Rough figures, taken from calculations and perturbed at random.

For a system consisting of the β-Ga$_{2}$O$_{3}$(001)–Ni$_{3}$Ge interface (remark: this method failed its lab check), the approximate r2SCAN with HSE06 band edges Φ$_{Bp}$ is about 3.36 eV.
In the approximate r²SCAN description of the complex formed by fluorine on the oxygen site and sodium on the magnesium site (F$_\text{O}$–Na$_\text{Mg}$) in MgO (Fm$\bar{3}$m), the complex binding energy (F$_\text{O}^{•}$ + Na$_\text{Mg}$′ ⇌ (F$_\text{O}$-Na$_\text{Mg}$)$^{×}$, energy cost of separating the pair) is 0.85 eV.
For the Φ$_{Bn}$ for the InAlP$_{2}$(001)–gadolinium monosilicide interface (remark: this method failed a lab check: a barrier's change between two contacts on one III–V crystal; this method failed a lab check: a barrier's change between two nitrides or other such compounds on Si or Ge; 4f levels left out), the approximate r2SCAN with HSE06 band edges value is 1.13 eV.
The Φ$_{Bp}$ obtained with approximate r2SCAN+rVV10 with HSE06 band edges for Nb$_{3}$Pt(100) on an Y$_{3}$TaO$_{7}$(010) substrate (remark: this method failed a lab check: a barrier's change between two metals on one substrate) is about 3.85 eV.
